Estimated by a model fitted to DFT

1. α-Al2O3, C substituting for Al adjacent to one Co atom in an interstitial position: ML-predicted HSE06 binding energy with the Fermi level at mid-gap 1.49 eV